Task: estimate the ML-r²SCAN result for an amorphous SiO2–HfO2 dielectric stack incorporating a layer of Dy–Gd–O with cation fractions of 50% Dy and 50% Gd (remark: a learned potential made the glass; this method failed a lab check; the HfO2 is largely crystalline).
Answer: threshold shift -0.416 V